A fitted model's guesses for real and hypothetical materials

We ran ML-r2SCAN+rVV10 on the Sr4P2O(101)/BaZrO3(100) interface (remark: this method failed a lab check) and found that its work of separation is 1.56 J/m^2. We ran ML-r2SCAN+rVV10 and HSE06 on Rb2LiHgBr5 (#15) and found that its ε_inf is 3.21. We ran ML-r2SCAN+rVV10 on Pd3VSe4 (#215) and found that its bulk modulus B_0 is 35.7 GPa. When CrAuBi (#216) is calculated with ML-r2SCAN, the bulk modulus B_0 is 83 GPa. When Sc3S4 (R3m) is calculated with ML-r2SCAN+D4, from the Fermi surface, the ⟨ω_p⟩ is 2.34 eV. When a-Sn–Sr–Ti–O (25.3 at.% Sn, 8.3 at.% Sr, 2.5 at.% Ti and 63.9 at.% O) is calculated with ML-r2SCAN+rVV10 (remark: a learned potential made the glass), the per-atom formation energy is -2.15 eV atom⁻¹. We ran ML-HSE06 on Zr on La's site in La2Mg2Nb4O15 (P-1) (remark: further charges may be stable) and found that its (0/−) thermodynamic transition level above the valence band edge is 4.61 eV. When Mg7Bi5 (#12) is calculated with ML-r2SCAN+rVV10, the bare plasma frequency ω_pl is 2.71 eV. We ran an ML model of the study of a defect (r2SCAN, against HSE06's band edges) on As on O's site in CaAl2O4 (P21/c) (remark: further charges may be stable) and found that its ΔH_f of the defect at E_F = E_VBM + E_g/2 in its most favorable growth limit is 3.37 eV. When the Mg0.7Ta0.3O1.45–4H-SiC interface is calculated with ML-r2SCAN with hybrid band edges (remark: a learned potential made the glass; this method failed a lab check), the CBO (Mg0.7Ta0.3O1.45 relative to 4H-SiC) is 0.51 eV. We ran ML-PBEsol on TiRu4Ga5 (#65) and found that its ρ(300 K) is 21.6 uOhm cm. We ran ML-r2SCAN on AlAgSnTe4 (#74) and found that its bulk modulus B_0 is 46.8 GPa.